Properties predicted by machine learning for known or invented materials

At the ML-r2SCAN+rVV10 level, triclinic C₉H₅O₅V in P1̄ shows a hole mass of 10.6 m_e. At the ML-r2SCAN+rVV10 level, orthorhombic C₁₀H₈Br₂MnN₂ in Pban shows a hole mass of 8.1 m_e. According to ML-DFT-r2SCAN, orthorhombic BaSrPaN₃ in Cmc2₁ has a hole mass of 1.33 m_e. According to ML-r2SCAN+rVV10, triclinic Te₉As₆PH in P1̄ has a hole mass of 0.58 m_e. According to ML-DFT-r2SCAN, tetragonal Sr₃LaScN₄ in I4̄ has a hole mass of 1.92 m_e. According to ML-DFT-r2SCAN, monoclinic BeAs₂ in P2₁/c has a hole mass of 0.34 m_e. According to ML-r2SCAN+rVV10, Ge13H19B3S2 in P-1 has a hole mass of 1.90 m_e. According to ML-DFT-r2SCAN, monoclinic Cs₃ScU₂N₆ in C2/m has a hole mass of 1.31 m_e. According to ML-r2SCAN+rVV10, orthorhombic ordered GeBiTe₀.₅S₀.₅ in Pnna has a hole mass of 0.311 m_e. At the ML-r2SCAN+U level, triclinic Sr₂ZrMnO₆ in P1̄ shows a hole mass of 2.98 m_e. According to ML-DFT-r2SCAN, orthorhombic CaSmGa₃O₇ in Ibam has a hole mass of 2.15 m_e. At the ML-r2SCAN+U level, monoclinic CoVTeO₆ in C2/c shows a hole mass of 4.2 m_e. According to ML-DFT-r2SCAN, Na7Sr2Y16Ag7Se33 in I-4 has a hole mass of 1.06 m_e. According to ML-r2SCAN+rVV10, Cu10H9IN4OP in C2/c has a hole mass of 3.12 m_e. According to ML-r2SCAN+rVV10, orthorhombic Mg₃Te₂Se in Imm2 has a hole mass of 0.94 m_e. According to ML-r2SCAN+rVV10, triclinic Tl₂Au₂SnTe₄ in P1̄ has a hole mass of 0.56 m_e.